ML estimates for real and hypothetical materials (not first-principles results).

Q: What does ML-r2SCAN give for the (001) facet of Ir2NbGa intermetallic in P4/mmm?
A: The workfunction is 4.33 eV.

Q: What does ML-r2SCAN give for Mg2In3Sn3 intermetallic in Imma?
A: The elastic shear modulus is 7.1 GPa.

Task: estimate the ML-HSE06 result for amorphous Si52Al28Y20 oxynitride with 31% N (remark: a learned potential made the glass).
Answer: estimated bandgap with tail states 4.50 eV

Task: estimate the ML model of a dielectric-dependent hybrid+SOC result for β-Al1.5In0.5O3/β-AlIn0.5Ga0.5O3 on a (010) β-Al0.5Ga1.5O3 substrate (remark: this method failed a lab check).
Answer: hole barrier from the first layer into the second layer -0.19 eV

Task: estimate the ML-r²SCAN+rVV10 result for ML tin monoxide supported on hafnium ditelluride.
Answer: ideal work of separation (unrelaxed) 0.20 J/m²

Q: What does ML-r²SCAN+rVV10 give for B6F12Cl6N8O2P6 in P-1?
A: The me* is 8.9 m_e.

Task: estimate the ML-r²SCAN+rVV10 with HSE06 band edges result for ML tin disulfide supported on platinum ditelluride (remark: this method failed a lab check).
Answer: electron injection barrier 0.22 eV

Q: What does ML-r²SCAN+rVV10 give for Pnma YAlO3(100) on Fm-3m CaSe(100), fit 2 (remark: this method failed a lab check)?
A: The work of separation is 0.78 J/m².

Q: What does ML-r2SCAN give for Hf4C2S in R-3m?
A: The bare plasma frequency ωpl is 2.82 eV.

Task: estimate the ML-r²SCAN+rVV10 with HSE06 band edges result for Fm-3m HfN(100) on P-3m1 SrMg2Bi2(0001) (remark: this method failed a lab check).
Answer: electron injection barrier 0.06 eV

Task: estimate the ML-r²SCAN+rVV10 result for palladium mercury telluride (Pd4Hg5Te) in P-4m2.
Answer: estimated bandgap energy 0.00 eV

Q: What does ML-r²SCAN+rVV10 give for amorphous B0.55Si0.35Ba0.1O1.63 (remark: a learned potential made the glass)?
A: The Young's modulus of elasticity is 39.3 GPa.

Task: estimate the ML-HSE06 result for Mg2TeSe in I-42d.
Answer: ε∞ 4.68

Task: estimate the ML-r2SCAN result for PbFCl-type NdSF.
Answer: effective mass of a hole (m*h) 0.77 m_e

Q: What does an ML model of a learned potential give for amorphous silicon tantalum aluminum oxynitride (Ta/(Si+Ta+Al) = 0.43, Al/(Si+Ta+Al) = 0.07, N/(N+O) = 0.3)?
A: The mass density ρm is 4.92 g/cm3.

Q: What does ML-r²SCAN+rVV10 give for amorphous Se0.73As0.13Ga0.08Ge0.06 (remark: a learned potential made the glass)?
A: The Young's modulus of elasticity is 15.9 GPa.